Compound  Symmetry  System  Functional  Azimuthally averaged tensile surface stress [N/m]
ScCo2AsP  Cmcm  (001) surface  ML-DFT (r2SCAN)  1.47
RbBiO2  R-3m  (01-12) surface  ML-DFT (r2SCAN)  0.45
CaSnO3  Pnma  (001) surface  ML-DFT (r2SCAN)  2.32
Tl3InO6  P-1  (1-10) surface  ML-DFT (r2SCAN)  1.64
Au5B2  C2/c  (001) surface  ML-DFT (r2SCAN)  0.86
AlVO4  C222_1  (100) surface  ML-DFT (r2SCAN)  0.03
BiTi8O7  Cmmm  (130) surface  ML-DFT (r2SCAN)  1.96
Tb6FeSb2  P-62m  (10-10) surface  ML-r2SCAN+rVV10  0.15